Predictions of a model fitted to DFT (not simulated directly).

Na2Se (space group Fm-3m), N on Se's site / ML-HSE06 hybrid DFT (remark: further charges may be stable) / (0/−1) level relative to the valence band maximum: 2.46 eV
Ba2RaTeO6 (space group R-3), C on O's site / ML-r2SCAN with HSE06 band edges (remark: further charges may be stable) / (0/−1) level relative to the valence band maximum: 3.50 eV
monoclinic Cu2ZnSiTeS3 (space group #8), Au incorporated on the Zn sublattice (Au_Zn) / ML-DD-RSH-CAM (remark: further charges may be stable) / (0/−1) level relative to the valence band maximum: 0.45 eV
BaCa2As2 (space group P-3m1), interstitial As / ML-r2SCAN+rVV10 with HSE06 band edges (remark: further charges may be stable) / (0/−1) level relative to the valence band maximum: 1.20 eV
tetragonal MgGeN2 (space group #122), Cr incorporated on the Ge sublattice (Cr_Ge) / ML-HSE06 hybrid DFT (remark: further charges may be stable) / (0/−1) level relative to the valence band maximum: 3.34 eV
SrCuTiSe3 (space group Cmcm), Cu on Ti's site / ML-HSE06 hybrid DFT (remark: further charges may be stable) / (0/−1) level relative to the valence band maximum: 0.33 eV
Zn3Se2Te (space group Cc), Te on Zn's site / ML-r2SCAN with HSE06 band edges (remark: further charges may be stable) / (0/−1) level relative to the valence band maximum: 1.59 eV
orthorhombic KBF4 (space group #62), F vacancy defect (Vac_F) / ML-HSE06 hybrid DFT (remark: further charges may be stable) / (0/−1) level relative to the valence band maximum: 8.60 eV